formula & functional & remark & electron barrier [eV] \\
\hline
a-Nb2Zr2O9/4H-SiC heterojunction & ML-r2SCAN with hybrid band edges & a learned potential made the glass; this method failed a lab check & -0.1 \\
a-Si0.9Ta0.1O1.25N0.53/silicon heterojunction & ML-r2SCAN with hybrid band edges & a learned potential made the glass; this method failed a lab check & 1.9 \\
amorphous Sc0.6B0.4O1.5 on 4H-SiC & ML-r2SCAN with hybrid band edges & a learned potential made the glass; this method failed a lab check & 1.3 \\
a-Ti0.8Sn0.2S1.8/silicon heterojunction & ML-r2SCAN with hybrid band edges & a learned potential made the glass; this method failed a lab check & 0.6 \\
a-Gd0.9Ta0.1O1.6/gallium nitride heterojunction & ML-r2SCAN with hybrid band edges & a learned potential made the glass; this method failed a lab check & 1.5 \\
a-Ti0.8La0.2O1.63N0.18/gallium nitride heterojunction & ML-r2SCAN with hybrid band edges & a learned potential made the glass; this method failed a lab check & 0.6 \\
a-Ca0.7Ga0.3O0.99N0.11/4H-SiC heterojunction & ML-r2SCAN with hybrid band edges & a learned potential made the glass; this method failed a lab check & -0.7 \\
a-Hf0.9Si0.1O2/gallium antimonide heterojunction & ML-r2SCAN with hybrid band edges & a learned potential made the glass; this method failed a lab check & 2.5 \\
a-AlYS3/single-layer tungsten diselenide heterojunction & ML-r2SCAN with hybrid band edges & a learned potential made the glass; this method failed a lab check & 1.2 \\
a-Ta0.5Tb0.5O1.71P0.19/4H-SiC heterojunction & ML-r2SCAN with hybrid band edges & a learned potential made the glass; this method failed a lab check; 4f levels left out & 0.4 \\
a-Nd0.7Dy0.3O1.5/InGaAs2 heterojunction & ML-r2SCAN with hybrid band edges & a learned potential made the glass; this method failed a lab check; 4f levels left out & 2.5 \\
a-Ta0.6Ti0.4O2.3/gallium nitride heterojunction & ML-r2SCAN with hybrid band edges & a learned potential made the glass; this method failed a lab check & 1.0 \\
a-Y0.6Mg0.4O1.3/single-layer molybdenum disulfide heterojunction & ML-r2SCAN with hybrid band edges & a learned potential made the glass; this method failed a lab check & 3.4 \\
amorphous Ho2Ti2O7 on InSb & ML-r2SCAN with hybrid band edges & a learned potential made the glass; this method failed a lab check; 4f levels left out & 2.4 \\
a-P2O5/germanium heterojunction & ML-r2SCAN with hybrid band edges & a learned potential made the glass; this method failed a lab check & 4.5 \\
amorphous Ta0.8Si0.2O2.4 on 4H-SiC & ML-r2SCAN with hybrid band edges & a learned potential made the glass; this method failed a lab check & 0.5 \\
a-Zr0.6Sc0.4O1.1N0.47/gallium nitride heterojunction & ML-r2SCAN with hybrid band edges & a learned potential made the glass; this method failed a lab check & 0.8 \\
a-Ti0.7B0.3O1.59N0.18/single-layer molybdenum disulfide heterojunction & ML-r2SCAN with hybrid band edges & a learned potential made the glass; this method failed a lab check & 0.6 \\
a-SrO0.73P0.18/4H-SiC heterojunction & ML-r2SCAN with hybrid band edges & a learned potential made the glass; this method failed a lab check & -0.8 \\
a-YO1.71N0.19/single-layer tungsten disulfide heterojunction & ML-r2SCAN with hybrid band edges & a learned potential made the glass; this method failed a lab check & 2.9 \\
a-Al0.6Ba0.4O0.95N0.24/gallium nitride heterojunction & ML-r2SCAN with hybrid band edges & a learned potential made the glass; this method failed a lab check & 1.5 \\
a-B0.7Ge0.3O1.65/single-layer tungsten diselenide heterojunction & ML-r2SCAN with hybrid band edges & a learned potential made the glass; this method failed a lab check & 1.6 \\
a-Si2Sc2O7/SiGe3 heterojunction & ML-r2SCAN with hybrid band edges & a learned potential made the glass; this method failed a lab check & 3.0 \\
a-Si0.7La0.3O1.85/gallium nitride heterojunction & ML-r2SCAN with hybrid band edges & a learned potential made the glass; this method failed a lab check & 3.3 \\